- Ti₂ZnGe₂ in C2/m: ML-DFT (r2SCAN) T_vis of a 10 nm film 24.5 %
- Nd₂Nb₃BO₁₂ in Fdd2: ML-DFT (r2SCAN) elastic constant C12 99 GPa
- Zn2SiAg2Hg5S10 in P1: ML-r2SCAN shifted to the HSE06 gap Δn at 589 nm 0.116
- SrPdRu in P2₁/c: ML-DFT (r2SCAN) interband contribution to ε_2 at 0.75 eV 35.0
- Sr₂GaTiO₆ in Cmcm: ML-DFT (r2SCAN) vibrational free energy at 50 K 54.4 meV/atom
- MgNb₄S₈ in P4/mcc: ML-DFT (r2SCAN) interband contribution to ε_2 at 3 eV 7.78
- Ga2Si2Pt9Rh7 in P4/mmm: ML-DFT (r2SCAN) D(E_F) 0.85 per eV per atom
- Sc₂FeNi₇B₂ in C2: ML-DFT (r2SCAN) slope of ln(magnetic moment) vs. ln(volume) 0.86